Compound, Symmetry, Functional, Largest principal value of ω_p [eV]
orthorhombic Y3Sc3SnAs2, "Pnma, #62", ML-r2SCAN meta-GGA, 1.93
orthorhombic Y5Nb2Al4Fe6, "Pmna, #53", ML-r2SCAN meta-GGA, 1.79
orthorhombic SrLa2Co4Si4, "Immm, #71", ML-r2SCAN meta-GGA, 2.99
tetragonal In2Sn2HgSe3, "P-4m2, #115", ML-r2SCAN+rVV10, 1.35
Ta3NbW2, Fmmm, ML-r2SCAN meta-GGA, 7.76
trigonal Ca2Hf4AsPd2N, "P-3c1, #165", ML-r2SCAN meta-GGA, 3.01
monoclinic Sc4Ta4In5BiSb, "Cm, #8", ML-r2SCAN meta-GGA, 2.56
orthorhombic CuBeSn, "Cmcm, #63", ML-r2SCAN meta-GGA, 7.53